ML-hybrid DFT (HSE06) predicts that Pb2FeZrO6 (space group #225) has an estimated Eg of 2.09 eV. an ML model of an optimally tuned hybrid with spin-orbit coupling gives CaGeC2 (space group #4) an estimated Eg of 1.27 eV. ML-hybrid DFT (HSE06) gives Na3CeNp2Se6 (space group #12) an estimated Eg of 1.81 eV. ML-hybrid DFT (HSE06) gives PbNd3MgSb3O14 (space group Ccc2) (remark: 4f levels left out) an estimated Eg of 3.67 eV. ML-hybrid DFT (HSE06) gives Rb2NpMo3O12 (space group #166) an estimated Eg of 1.79 eV. ML-hybrid DFT (HSE06) gives Ni3FeS4 (space group #215) an estimated Eg of 0.00 eV. ML-hybrid DFT (HSE06) gives ZnB6N6 (space group #157) an estimated Eg of 1.47 eV. ML-hybrid DFT (HSE06) predicts that ZrSn2 (space group #63) has an estimated Eg of 0.00 eV. ML-DD-r2SCANH with spin-orbit coupling gives In2Ca2O5 (space group #36) an estimated Eg of 4.30 eV. ML-hybrid DFT (HSE06) gives KNa4AlO4 (space group #14) an estimated Eg of 4.22 eV. ML-hybrid DFT (HSE06) predicts that MgGa2SiP4 (space group #31) has an estimated Eg of 2.29 eV. ML-hybrid DFT (HSE06) gives Ca2InCo2Te8 (space group P1) an estimated Eg of 0.04 eV. ML-hybrid DFT (HSE06) gives Sr3CaS4 (space group #6) an estimated Eg of 3.44 eV. ML-hybrid DFT (HSE06) predicts that HfNi4As3Cl3F25 (space group #1) has an estimated Eg of 2.43 eV. ML-hybrid DFT (HSE06) predicts that BaBe2Te3 (space group #130) has an estimated Eg of 1.93 eV. ML-hybrid DFT (HSE06) gives Ti13Te24 (space group #8) an estimated Eg of 0.00 eV.